Machine-learning estimates.

ML-r2SCAN run on AlCo₅Mn₆ in Immm finished: magnetic polarization J = 2.04 T
ML-r2SCAN run on GaPdIr₂ in Fm3̄m finished: magnetic polarization J = 0.13 T
ML-r2SCAN run on Al₂Cr₃Si₄ in Fdd2 finished: magnetic polarization J = 0.10 T
ML-r²SCAN+U run on Ni₂SnF₆ in P3̄1m finished: magnetic polarization J = 0.25 T
ML-r²SCAN+rVV10 run on PuTiSe2 in P-3m1 finished: magnetic polarization J = 0.25 T
ML-r2SCAN run on Co₂AlMg₂S₄ in P4/mmm finished: magnetic polarization J = 0.00 T
ML-r2SCAN run on Ga₂₄CoB₇N₃₂ in P1 finished: magnetic polarization J = 0.05 T
ML-r2SCAN run on Ba5Ga2Co in I4/mcm finished: magnetic polarization J = 0.02 T
ML-r²SCAN+U run on Ni₂RaF₆ in P3̄1m finished: magnetic polarization J = 0.28 T
ML-r²SCAN+rVV10 run on Se₆CoSb₂ in P6̄2m finished: magnetic polarization J = 0.02 T
ML-HSE06 run on Mn₄Sc₄SrSe₁₁ in P6₃mc finished: magnetic polarization J = 0.00 T
ML-r2SCAN run on V₄CaS₈ in R3̄m finished: magnetic polarization J = 0.25 T